Predictions of a model fitted to DFT for real and hypothetical materials (not first-principles results).

ML-r2SCAN+rVV10 gives Rb2Cd2BrCl5 (space group Pmc21) an effective mass of holes of 2.1 m0.
ML-r2SCAN+rVV10 gives AgCu3Al4Se8 (space group Amm2) an effective mass of holes of 0.9 m0.
ML-HSE06 with spin-orbit coupling where it matters, averaged at 300 K, over all directions predicts that Mg₈Al₇FeN₈O₈ (space group R3c) has a HSE06 mean hole effective mass mh* of 2.5 m0.
ML-r2SCAN+U predicts that MgV₃O₇ (space group P1̄) has an effective mass of holes of 7 m0.
ML-r2SCAN+rVV10 gives Ag₂H₃₆C₁₈N₇Cl₅ (space group P1̄) an effective mass of holes of 7 m0.
ML-r2SCAN+rVV10 gives K₂HgGeTe₄ (space group I4̄2m) an effective mass of holes of 0.7 m0.
ML-r2SCAN+U gives SmYVO₅ (space group Pnma) an effective mass of holes of 8 m0.
ML-r2SCAN+rVV10 gives La₂Y₄Se₃O₆ (space group I4/mmm) an effective mass of holes of 0.8 m0.
ML-r2SCAN+rVV10 predicts that Pb₄SeBr₆ (space group Imm2) has an effective mass of holes of 1.6 m0.
ML-r2SCAN+rVV10 gives Mg₂Be₂BPF₁₄ (space group Pmm2) an effective mass of holes of 10 m0.
ML-r2SCAN+U+rVV10 predicts that Mn₃In₃Br₈F₃ (space group I4̄2m) has an effective mass of holes of 2.7 m0.
ML-r2SCAN predicts that Ca₉Zr₂Ti₇Pb₆O₃₃ (space group P4/mmm) has an effective mass of holes of 0.9 m0.
ML-r2SCAN+rVV10 predicts that GeAs₂S₄ (space group Pnma) has an effective mass of holes of 1.1 m0.
ML-r2SCAN+rVV10 gives NaBa₂AcTe₄ (space group P1̄) an effective mass of holes of 1.0 m0.
ML-r2SCAN+rVV10 predicts that Bi₄SnSe₇ (space group P4₂/mmc) has an effective mass of holes of 0.4 m0.
ML-r2SCAN predicts that RbAuH₂ (space group Fddd) has an effective mass of holes of 0.9 m0.
ML-r2SCAN+rVV10 predicts that MgSrSbH (space group R3m) has an effective mass of holes of 0.6 m0.
ML-r2SCAN+U gives MnAsO₂Cl (space group P2₁/m) an effective mass of holes of 3.0 m0.
ML-r2SCAN+rVV10 predicts that Cd₃AsICl₂ (space group I4̄) has an effective mass of holes of 1.1 m0.
ML-r2SCAN+rVV10 gives Ba₂CaS₃ (space group P3̄m1) an effective mass of holes of 1.0 m0.
ML-r2SCAN predicts that BaZnH₄ (space group Cmcm) has an effective mass of holes of 0.8 m0.
ML-r2SCAN+rVV10 gives SrZr3CS5 (space group I-4c2) an effective mass of holes of 0.9 m0.
ML-r2SCAN+U gives ZnInZrF₇ (space group Cmcm) an effective mass of holes of 4 m0.
ML-r2SCAN+rVV10 predicts that AgMgGaO₃ (space group Cm) has an effective mass of holes of 2.4 m0.
ML-r2SCAN gives Th6BiO12 (space group R-3) an effective mass of holes of 4 m0.
ML-r2SCAN predicts that KIn₅Ir₂I₄O₂₂ (space group C2/c) has an effective mass of holes of 8 m0.
ML-r2SCAN+rVV10 predicts that C₂₀H₂₄F₆N₆O₂Sn (space group P1̄) has an effective mass of holes of 12 m0.
ML-r2SCAN predicts that BaAcPuN₄ (space group I4mm) has an effective mass of holes of 1.4 m0.
ML-r2SCAN gives Sr₂SnSiP₄ (space group I4̄) an effective mass of holes of 0.6 m0.
ML-r2SCAN gives LiNbO₃ (space group R3̄c) an effective mass of holes of 2.4 m0.
ML-r2SCAN gives Rb4CaAm3O16 (space group P-1) an effective mass of holes of 11 m0.
ML-r2SCAN+rVV10 predicts that TlAlF6 (space group R-3) has an effective mass of holes of 7 m0.